These notes report only estimates from a machine-learned model of what the named methods would give, not calculations or measurements. Some random noise has been added.

We report the estimated r2SCAN minimum segregation energy (interface minus semiconductor interior, at the most favourable site) for Te on a host lattice site at the interface of Si(111) with an overlayer of LaB6 (relaxed from COD 2104747) (remark: an idealized interface) as about -1.85 eV.
[estimated r2SCAN] The segregation energy per dopant atom for the amorphous Dy2O3/SiGe(001) interface with an extra Pt atom between lattice sites (remark: an idealized interface; a learned potential made the glass) is -1.5 eV.
Estimated r2SCAN | an interstitial Co atom where Gd meets Si(001) (remark: an idealized interface) | minimum segregation energy (interface minus semiconductor interior, at the most favourable site) | -2.9 eV
[estimated r2SCAN] The interfacial dopant segregation energy for the VGe2/Si(111) heterointerface hosting interstitial C (remark: an idealized interface) is -2.4 eV.
Entry for P on the Si sublattice at the Li/Si(001) interface (remark: an idealized interface): estimated r2SCAN best-site segregation energy = -0.90 eV.
We report the estimated r2SCAN interfacial segregation energy for N substituting for Ge at the Cd (hcp)/Ge(001) interface (remark: an idealized interface) as -1.3 eV.
The interface segregation energy (lowest-energy interface site minus semiconductor bulk site) for the Mo_i defect placed at the IrSi-on-SiGe(110) interface (remark: an idealized interface), according to estimated r2SCAN, is -0.7 eV.
With estimated r2SCAN, the segregation energy per atom (most stable interface position minus a position inside the semiconductor) for Be substituting for Si at the interface of BaGe (relaxed from COD 2311050) on Si(111) (remark: an idealized interface) is -1.58 eV.
The interface segregation energy for the Na interstitial at the boundary between Si(001) and a film of amorphous Lu0.8Ti0.2O1.6 (remark: an idealized interface; a learned potential made the glass), according to estimated r2SCAN, is -2.3 eV.
Property: segregation energy (best interface site versus semiconductor bulk, negative values favour pile-up); system: one C atom in an interstitial position at an interface site in the Er/SiGe(001) stack (remark: an idealized interface); estimated r2SCAN value: -3.4 eV.
Estimated segregation energy (negative when the best interface site is more stable than a site inside the semiconductor) for an interstitial Cu atom at the buried interface of ZrSi-covered Ge(110) (remark: an idealized interface) (estimated r2SCAN): -1.6 eV.
Our estimated r2SCAN estimate of the bulk-to-interface segregation energy for S on the Si sublattice at the interface of Ta2C on Si(001) (remark: an idealized interface) is -3.5 eV.
The estimated r2SCAN functional places the bulk-to-interface segregation energy for a single S atom replacing Si at the junction of amorphous SrO and SiGe(001) (remark: an idealized interface; a learned potential made the glass) at -1.34 eV.
If you need the bulk-to-interface transfer energy (dopant energy at the best interface site minus that in the semiconductor) for the Zn interstitial placed at the NbSi2 (CrSi2 type)-on-SiGe(001) interface (remark: an idealized interface), estimated r2SCAN gives -2.27 eV.
Result for an extra Zr atom between lattice sites at the interface between Pd and Si(111) (remark: an idealized interface), estimated r2SCAN level, segregation energy (best interface site versus semiconductor bulk, negative values favour pile-up): -2.0 eV.
